# Learned estimates of DFT results for known or invented materials (not calculations)

At the ML-r2SCAN+rVV10 with HSE06 band edges level, Pd(001) on GaN(10−10) (wurtzite structure) shows an Ec − EF at the interface of 1.79 eV.